All values below are estimates from a machine-learned model of what the named method would give, not calculations or measurements. Some random noise has been added.

Turning to the Mn_i defect at the buried interface of amorphous Ga2O3-covered Si3Ge(001) (remark: an idealized interface; a learned potential made the glass), the ML-r2SCAN interfacial segregation energy (energy at the preferred interface site, taking the semiconductor interior as zero) amounts to -0.5 eV.
Modelling a single H interstitial placed at the Zr5Ge3-on-Si(110) interface (remark: an idealized interface) with ML-r2SCAN, one finds that the segregation energy per atom (most stable interface position minus a position inside the semiconductor) is -1.1 eV.
Within ML-r2SCAN, the minimum segregation energy (interface minus semiconductor interior, at the most favourable site) for an interface between WGe2 and Ge(111) containing an interstitial Fe atom (remark: an idealized interface) comes to about -2.3 eV.
Note on a single Cr interstitial at the interface of Si(001) with an overlayer of TiIr3 (remark: an idealized interface): energy of segregation (dopant at the optimal interface site minus dopant in the semiconductor) with ML-r2SCAN is -1.8 eV.
Note on substitutional B at the interface of LaIr2 on Ge(001) (remark: an idealized interface): interface segregation energy (referenced to the dopant inside the semiconductor, negative if the best interface site attracts it) with ML-r2SCAN is about -0.47 eV.
ML-r2SCAN | the Cl interstitial at the interface between Bi (arsenic type) and Si(001) (remark: an idealized interface) | interface segregation energy (lowest-energy interface site minus semiconductor bulk site) | -5.1 eV
At the ML-r2SCAN level, the segregation energy (dopant energy at the best interface site minus that inside the semiconductor) for the Gd3Si5/Ge(111) interface with the As_Ge substitutional defect (remark: an idealized interface) is -1.19 eV.
Entry for one O atom in an interstitial position at an interface site in the Bi/Si(001) stack (remark: an idealized interface): ML-r2SCAN segregation energy per dopant atom = -0.7 eV.
Using ML-r2SCAN, we find that the best-site segregation energy for Al at an interstitial site at the junction of TaSi2 (CrSi2 type) and Ge(111) (remark: an idealized interface) is -2.69 eV.
Note that the ML-r2SCAN interfacial segregation energy (energy at the preferred interface site, taking the semiconductor interior as zero) for the Er2Pt/Si(001) heterointerface hosting substitutional Be (remark: an idealized interface) is -1.69 eV.
If ML-r2SCAN is used for the Na/SiGe(110) heterointerface hosting a single vanadium interstitial (remark: an idealized interface), the resulting segregation energy is about -1.3 eV.
The table lists the ML-r2SCAN segregation energy (negative when the best interface site is more stable than a site inside the semiconductor) for substitutional As on the Si site sitting between the MnSi film and the SiGe(001) surface (remark: an idealized interface) as -0.98 eV.
The interfacial segregation energy (energy at the preferred interface site, taking the semiconductor interior as zero) obtained with ML-r2SCAN for Cr at an interstitial site at the boundary between Si(001) and a film of amorphous Al0.6Ti0.4O1.7 (remark: an idealized interface; a learned potential made the glass) is about 0.0 eV.
The ML-r2SCAN value of the bulk-to-interface segregation energy for an interstitial Ni atom at the junction of CoSi2 (fluorite type) and Ge(110) (remark: an idealized interface) is about -1.49 eV.
We report the ML-r2SCAN dopant segregation energy (positive if the dopant prefers the semiconductor interior to every interface site) for the Ga-on-Si substitution where Er5Si3 meets Si(001) (remark: an idealized interface) as -1.05 eV.
